# Neural-network predictions for known or invented materials (not first-principles results)

Formula  Functional  Remark  Work of separation [J/m²]
two-layer Sb2SeS2 slab  ML-r²SCAN+rVV10  this method failed a lab check  0.287
two-layer ThNCl slab  ML-r²SCAN+rVV10  this method failed a lab check  0.422
two-layer SiH slab  ML-r²SCAN+rVV10  this method failed a lab check  0.155
two-layer MgCu3I2(OH)6 slab  ML-r²SCAN+rVV10  this method failed a lab check  0.618
two-layer SrSc2Se4 slab  ML-r²SCAN+rVV10  this method failed a lab check  0.315
two-layer ZnAl2S4 slab  ML-r²SCAN+rVV10  this method failed a lab check  0.449
two-layer KF(H2O)2 slab  ML-r²SCAN+rVV10  this method failed a lab check  0.563
bilayer SeTe  ML-r²SCAN+rVV10  this method failed a lab check  0.351
two-layer TaRuTe4 slab  ML-r²SCAN+rVV10  this method failed a lab check  0.365
two-layer CrSTe3 slab  ML-r²SCAN+rVV10  this method failed a lab check  0.346
two-layer NiBr2O4 slab  ML-r²SCAN+rVV10  this method failed a lab check  0.389
two-layer ZrI2 slab  ML-r²SCAN+rVV10  this method failed a lab check  0.250